Values estimated by a neural network for possibly hypothetical materials.

Compound, Method, Remark, Formation energy [eV/atom]
82SnO2-18GeO2 glass (mol%), ML-r2SCAN+rVV10, a learned potential made the glass, -1.71
Nb71N12B17 glass, ML-r2SCAN, a learned potential made the glass, -0.33